Learned estimates of DFT results for real and hypothetical materials (not calculations)

GaN (000-1)/Zr2Si interface
functional: ML-r2SCAN with HSE06 band edges
remark: this method failed a lab check
hole barrier: 2.6 eV